ML-r2SCAN with HSE06 band edges predicts that Au₃Cu on top of GaN(10-10) (remark: this method failed a lab check) has an electron barrier of 1.38 eV. an ML model of a learned potential predicts that amorphous Al71Si24La5 oxide has a density of 2.97 g/cm³. ML-r2SCAN+rVV10 with HSE06 band edges gives P63mc CdS(10-10) on I4122 CdAs2(110) a valence offset (film less substrate) of -1.25 eV. an ML model of the study of a defect (r2SCAN+rVV10, against HSE06's band edges) predicts that Tm on Al's site in InAl3Sb4 (space group P-43m) (remark: further charges may be stable) has a defect's formation energy in mid-gap, under the growth that favours it of 1.76 eV. ML-HSE06 gives a vacant barium site (Va_Ba) in BaSiAs₂S₆ (space group P2₁/c) (remark: further charges may be stable) a transition level above valence band (0/-1) of 0.73 eV. ML-r²SCAN predicts that La₃MnHgS₇ (space group C2/m) (remark: without LO-TO splitting) has a top optical phonon of 352 cm-1. ML-HSE06 gives a substitutional tellurium impurity at the bismuth site (Te_Bi) in Ba₄Bi₂O (space group I4mm) (remark: further charges may be stable) a transition level above valence band (+1/0) of 1.07 eV. ML-r²SCAN predicts that an isolated Ir solute atom in Au (space group Fm-3m) has a heat of solution from its element of 1.30 eV.